Ti₄CoN₅ (101̄3) (space group P6₃/mmc, hexagonal) / ML-r²SCAN / surface energy: 2.00 J/m²
AcB6O (space group P4/mmm), (113) surface / ML-r²SCAN / surface energy: 1.89 J/m²